A machine-learned model estimated all of the following values to approximate the stated functional; they are not calculations or measurements. Some random noise has been added.

When In on a host lattice site at the boundary between SiGe(001) and a film of Nb (remark: an idealized interface) is treated with surrogate r2SCAN, the segregation energy (final minus initial energy as the dopant leaves the semiconductor interior for the best interface site) is about -1.1 eV.
Entry for S at a site normally held by O paired with one Na atom in an interstitial position at nearest-neighbour distance in ZnO (remark: all defects neutral): surrogate HSE06 defect-pair binding energy = -0.1 eV.
Surrogate r2SCAN+rVV10 film-substrate work of separation (including relaxation, with the impurity remaining on the surface where it is more stable) for Au(001) deposited over 1.1e15 H atoms per square centimetre on NiSi(011) (MnP structure) (remark: this method has passed no lab check, and failed one on pairs that react): 1.1 J/m2.
Estimated bulk-to-interface transfer energy (dopant energy at the best interface site minus that in the semiconductor) for the Au_i defect at the junction of ZrZn (relaxed from COD 1540230) and Ge(110) (remark: an idealized interface) (surrogate r2SCAN): -2.70 eV.
With surrogate HSE06, the binding energy (neutral pair relative to its separate neutral parts, positive if bound) for a pair of adjacent defects in TiO2 (I41/amd) comprising an interstitial Mn atom and Nb on the Ti sublattice is 0.0 eV.
If surrogate r2SCAN is used for TiSi-ended Ti5Si3(0001) (Mn5Si3 structure) coated with Cu(001), with 8.4 atoms/nm² of N at the boundary (remark: not checked against measurements), the resulting relaxed work of separation (cost per unit area of detaching the film, with the impurity on the more favourable face) is about 0.9 J/m².
